ML-r²SCAN+rVV10 gives Ca2SnS4 in C2/c a vibrational free energy at 298 K of -10 meV per atom.
ML-r²SCAN+rVV10 gives TaNbAg$_{6}$Bi$_{2}$S$_{11}$ in P$\bar{1}$, no. 2 a vibrational free energy at 298 K of -35 meV per atom.
ML-r²SCAN+U gives SSnIrO6 in P42nm a vibrational free energy at 298 K of 58 meV per atom.
ML-r²SCAN+rVV10 predicts that GaSnPo$_{3}$Sb$_{3}$ in Pnma, no. 62 has a vibrational free energy at 298 K of -74 meV per atom.
ML-r2SCAN predicts that Mg$_{3}$H$_{4}$O in P$\bar{3}$m1, no. 164 has a vibrational free energy at 298 K of 113 meV per atom.
ML-r2SCAN predicts that Sc$_{3}$AsTe$_{2}$ in Immm, no. 71 has a vibrational free energy at 298 K of -30 meV per atom.
ML-r2SCAN predicts that RbCd(HSeO$_{3}$)$_{2}$Cl in P2/c, no. 13 has a vibrational free energy at 298 K of 53 meV per atom.
ML-r²SCAN+U predicts that Ho$_{2}$Ni(SeO$_{4}$)$_{2}$(TeO$_{3}$)$_{2}$ in P$\bar{1}$, no. 2 has a vibrational free energy at 298 K of 37 meV per atom.
ML-r²SCAN+rVV10 predicts that K6Na3AlAs4 in P63/mmc has a vibrational free energy at 298 K of -44 meV per atom.
ML-r2SCAN predicts that P$_{2}$O$_{3}$ (diphosphorus trioxide) in C2/c, no. 15 has a vibrational free energy at 298 K of 59 meV per atom.
ML-r²SCAN+U predicts that K$_{2}$TiGeSi$_{2}$O$_{9}$ in P2$_{1}$/m, no. 11 has a vibrational free energy at 298 K of 53 meV per atom.
ML-r²SCAN+rVV10 gives MgSn$_{4}$Te$_{5}$ in R$\bar{3}$m, no. 166 a vibrational free energy at 298 K of -72 meV per atom.